Surrogate-model predictions

formula, symmetry, system, functional, remark, result
4H-SiC, P63mc, Ag on C's site next to interstitial C, ML-estimated HSE06 hybrid DFT, -, "pairing energy (neutral pair from neutral constituents, positive if bound) 3.33 eV"
HfO2, Pca21, W on Hf's site next to Zr on Hf's site, ML-HSE06 hybrid DFT, shallow levels aren't counted, (+/2+) level's depth below the conduction band minimum 3.09 eV
alpha-Al2O3, R-3c, Ge on Al's site next to interstitial Li, ML-HSE06 hybrid DFT, -, "pairing energy (Ge(Al)^{-} + Li(i)^{+} ⇌ (Ge(Al)-Li(i))^{0}, positive if bound) 0.87 eV"
monoclinic gallia, -, Ga(i)-Li(Ga) associate, ML-estimated HSE06 hybrid DFT, shallow levels aren't counted, (+/2+) level relative to the valence band maximum 0.72 eV